AuHf$_{2}$Nb$_{2}$ (I4/mmm); ML-r2SCAN; permittivity at 633 nm (ε1): -2.5
Ba2CaPt6 (P-1); ML-r2SCAN; reflectance (633 nm): 52.5 %
U₂Be₂Te (P6̄m2); ML-r2SCAN; volume: 20.1 Å³ per atom
IrPS (P2$_{1}$3), S monovacancy (VS), under the most favorable growth conditions for the defect; ML-r2SCAN with HSE06 band edges (remark: further charges may be stable); formation energy with Fermi level at valence band top (charge 0): 2.90 eV
Sm/ZnO(000-1) stack; ML-r2SCAN with HSE06 band edges (remark: this method failed a lab check; 4f levels left out); hole barrier: 2.64 eV
KRbSe (Pnma); ML-r2SCAN and r2SCAN+rVV10; reflectance below the gap: 0.090
As$_{2}$Cu$_{4}$TiV$_{4}$ (Immm); ML-r2SCAN; density: 7.35 g/cm³
I$_{2}$NiO$_{8}$ (Ama2); ML-r2SCAN+U; largest atomic moment: 1.73 μB
O$_{6}$Sc$_{5}$ (C2/m); ML-r2SCAN; net magnetic moment: 0.000 μB per atom
KNa$_{6}$O$_{6}$Ru (R-3m); ML-r2SCAN; log moment slope with log volume: 0.07
LaScTe$_{3}$ (Pnma); ML-r2SCAN+rVV10; distance to the next conduction band: 0.09 eV
Ag6Sn5Ge5Ir4Pt4 (I-42m); ML-r2SCAN; cohesive energy: 4.57 eV/atom